Crystal  Space group  Functional  Resistivity times mean free path along best axis [×10⁻¹⁶ Ω m²]
Ag9Au6Cu5  R-3m  ML-r²SCAN  10.0
CrGeMn2S6  R3  ML-r²SCAN  54.5